amorphous Zr56P5N39 (at.%) was studied in ML-r2SCAN (remark: a learned potential made the glass; the modulus is about 15% above a fully relaxed glass's), where its Young's modulus equals 175 GPa.
Within ML-DD-RSH-CAM, chlorine substituting for oxygen (Cl_O) in pyrite-type magnesium dioxide (remark: further charges may be stable) is found to have a transition level above valence band (0/-1) of 4.99 eV.
The (100) facet of Nb4NiPd (space group #124) was studied in ML-r2SCAN, where its work function equals 4.16 eV.
InHf on amorphous Al2O3 was studied in ML-r2SCAN (remark: a learned potential made the glass; this method failed a lab check), where its effective work function equals 3.93 eV.
Fm-3m BaO(100) on I4/mmm Ba2ZrO4(001) was studied in ML-r²SCAN+rVV10 with HSE06 band edges, where its valence offset (film less substrate) equals 0.68 eV.
YbIrSb (space group #62) was studied in ML-r2SCAN, where its bulk modulus equals 119 GPa.
Within ML-r2SCAN, TiRu on SiGe(110) is found to have an interface energy of 0.95 J/m².
Within ML-r2SCAN, Ba2AlVO6 (space group #12) is found to have a shear modulus of 60 GPa.
Within ML-r²SCAN with HSE06 band edges, a vacant zinc site (Va_Zn) in K2ZnGeSe2S2 (space group #31) (remark: further charges may be stable) is found to have a transition level above valence band (0/-1) of 1.10 eV.
Within ML-r²SCAN with HSE06 band edges, an interstitial hydrogen atom (H_i) in indium orthovanadate (space group #13) (remark: further charges may be stable) is found to have a transition level above valence band (+1/0) of 2.37 eV.
Zr2PtGa3 (space group #166) was studied in ML-r2SCAN, where its shear modulus equals 81 GPa.
Within ML-r2SCAN, the (10-10) facet of SrIrO3 (space group #182) is found to have a surface energy of 0.87 J/m2.
Within an ML model of the study of a defect (r²SCAN, against HSE06's band edges), magnesium substituting for oxygen (Mg_O) in KDyO2 (space group #166) (remark: further charges may be stable) is found to have a defect's formation energy in mid-gap, under the growth that favours it of 3.97 eV.
Within ML-r²SCAN+rVV10 with HSE06 band edges, Fd-3m lanthanum hafnate (110)/I41/a BaAu2O4(112) is found to have a valence offset (film less substrate) of -0.50 eV.
In0.375Al0.5625Ga0.0625N/GaN on AlN(0001) was studied in ML-HSE06 with spin–orbit coupling (remark: this method failed a lab check), where its hole barrier from the first layer into the second equals 0.17 eV.
Within ML-r²SCAN with HSE06 band edges, nitrogen substituting for tellurium (N_Te) in Li3BTe3 (space group #62) (remark: further charges may be stable) is found to have a transition level above valence band (0/-1) of 0.73 eV.
The (100) surface of La2FeGaO6 (space group P21/c) was studied in an ML model of the study of adsorption in HSE06+D4 (starting from r²SCAN's structures), where its adsorption energy of OH by HSE06+D4 equals 0.55 eV.
GdYTaSbO8 (space group #6) was studied in ML-r2SCAN, where its static dielectric constant equals 22.2.
Within ML-r2SCAN, Pr40Y8Ge21Se3 (space group #6) is found to have a bulk modulus of 57 GPa.
Within ML-r²SCAN+rVV10, ruthenium dioxide (110)/phosphorene monolayer is found to have a unrelaxed work of separation of 2.14 J/m².
Within ML-RPBE, the (110) facet of Ti2TaSi (space group #225) is found to have an adsorption energy of CH3 by RPBE of -0.10 eV.
amorphous Se77Hf23 oxide was studied in ML-r²SCAN+rVV10 (remark: a learned potential made the glass), where its Young's modulus equals 48.4 GPa.
Within ML-r2SCAN, amorphous B62H11N14Si13 (2.463 g/cm3) (remark: a learned potential made the glass) is found to have a static dielectric constant of 14.8.
Within ML-r2SCAN, Mg3Sc2Si2 (space group Pmc21) is found to have a plasma frequency of 2.44 eV.